Formula	Theory	Remark	Young's modulus E [GPa]
a-Y51Mg49	ML-r²SCAN	a learned potential made the glass; the modulus is about 15% above a fully relaxed glass's	40.1
a-Fe61Ni39	ML-r²SCAN	a learned potential made the glass; the modulus is about 15% above a fully relaxed glass's	142
melt-quenched amorphous Ge36Te17S47	ML-r2SCAN+rVV10	a learned potential made the glass	21.1
melt-quenched amorphous 40.6Nb2O5·49.6TiO2·9.8La2O3	ML-r2SCAN+rVV10	a learned potential made the glass	86
amorphous La53Hf43Pb4 oxide	ML-r2SCAN+rVV10	a learned potential made the glass	97
melt-quenched amorphous 51.2TeO2·32.6TiO2·16.3Ta2O5	ML-r2SCAN+rVV10	a learned potential made the glass	70
a-W73Ni14B13	ML-r²SCAN	a learned potential made the glass; the modulus is about 15% above a fully relaxed glass's	232
melt-quenched amorphous 66.3SnO2·18.3In2O3·15.4MgO	ML-r2SCAN+rVV10	a learned potential made the glass	122
a-W68Y32	ML-r²SCAN	a learned potential made the glass; the modulus is about 15% above a fully relaxed glass's	96
melt-quenched amorphous 57.5La2O3·42.5PbO	ML-r2SCAN+rVV10	a learned potential made the glass	57
melt-quenched amorphous 50.6HfO2·34.5ZrO2·14.9Bi2O3	ML-r2SCAN+rVV10	a learned potential made the glass	108
melt-quenched amorphous Si0.71Hf0.29O0.8N0.8	ML-r2SCAN+rVV10	a learned potential made the glass	150
melt-quenched amorphous 71SnO2·15ZnO·14MgO	ML-r2SCAN+rVV10	a learned potential made the glass	126
melt-quenched amorphous 81SiO2·19P2O5	ML-r2SCAN+rVV10	a learned potential made the glass	60
amorphous Si60Ca23Zr17 oxide	ML-r2SCAN+rVV10	a learned potential made the glass	74
amorphous In71Hf13K10Ga6 oxide	ML-r2SCAN+rVV10	a learned potential made the glass	99
a-Fe65Si25B2P8	ML-r²SCAN	a learned potential made the glass; the modulus is about 15% above a fully relaxed glass's	165
melt-quenched amorphous 30.3Ga2O3·34.5WO3·27.6SiO2·7.6In2O3	ML-r2SCAN+rVV10	a learned potential made the glass	58
melt-quenched amorphous 47.3ZrO2·21.2Ta2O5·31.5TiO2	ML-r2SCAN+rVV10	a learned potential made the glass	115
melt-quenched amorphous 57Bi2O3·29.9Y2O3·13.1SiO2	ML-r2SCAN+rVV10	a learned potential made the glass	57
melt-quenched amorphous Ga14S86	ML-r2SCAN+rVV10	a learned potential made the glass	14.7
melt-quenched amorphous 58SiO2·28ZrO2·14TiO2	ML-r2SCAN+rVV10	a learned potential made the glass	76
melt-quenched amorphous Ge2Si2Te76Se20	ML-r2SCAN+rVV10	a learned potential made the glass	17.9
a-Hf49Ag22Sb29	ML-r2SCAN+rVV10	a learned potential made the glass	80